ScTa3O9 (space group P21/m); ML-r²SCAN+rVV10; estimated energy gap 3.68 eV
amorphous Ta65Zr21Nb14 oxide; ML-r²SCAN+rVV10 (remark: a learned potential made the glass); formation energy per atom -3.12 eV/atom
YMo2N3 (210) (space group F-43m); ML-r2SCAN meta-GGA; specific surface energy 1.12 J m⁻²
MgS0.125Se0.875/AlP0.6875Sb0.3125, strained to GaAs (001); ML-HSE06+SOC (remark: this method failed a lab check); conduction band offset E_c(second layer) − E_c(first layer) -0.26 eV